Estimates, from a fitted model

For each compound: ML-estimated Debye characteristic temperature [K]; ML-estimated total thermal conductivity [W/m·K]; ML-estimated Young's modulus [GPa]
Cr2Rh4DyGe6: 366 3.30 201
Ca4Te3Se10: 200 0.92 44.0
Cu4CdGd: 270 28.9 116
Cu2Zn0.6Cd0.4SnS4: 290 2.87 73
Li0.88Nb3ON3: 459 19.3 312
Nb5SbGe2: 370 12.2 237
WFeNdO6: 399 3.09 156
Pb1.44Bi0.56Pd: 155 16.8 60
BiZnRb (space group P4/nmm, No. 129): 153 1.53 32.1
V1.69Pt0.31: 416 21.7 231
Cd3Zn2SrAs4: 242 1.36 73
Sn0.99Hg0.01Br2: 128 0.72 19.3
MgBiNi2 (space group Fm-3m): 212 22.5 84
Ni4Sr3Si4: 319 18.3 101
TiGeMn2: 461 10.0 195
CoAl2Mn: 567 23.1 222
As0.4In0.6Te: 176 0.80 43.9
Sr3Tl1.99Te0.01: 138 3.61 25.9
LaV0.3Cr0.7Ge3: 275 1.93 131
Zn3Al2Ge6O18: 500 5.2 143
Pd2CdBi (space group Fm-3m, No. 225): 154 24.6 63
SnGaFe: 319 8.8 132
Sc2ZrGeSe3: 321 3.23 114
Pt3GdSi2: 266 11.2 159
AuPd2Zr: 264 26.7 170
Au3HgRb2 (space group Pmma, No. 51): 121 17.8 31.8
Si2Pd: 353 29.5 129
Ba0.05Mg0.95H4N2O8: 380 1.68 38.5
ErCdSi: 310 4.50 132
La3RhCo3Ge4: 312 5.8 128
CoTa: 334 21.0 247
Nb20.4Ru5.7Ge3.7Si0.2: 409 13.0 268